Learned estimates of DFT results (not first-principles results).

At the ML-r2SCAN meta-GGA level, Tb4Co13C4 in Cmmm shows a lowest plasmon energy of 14 eV.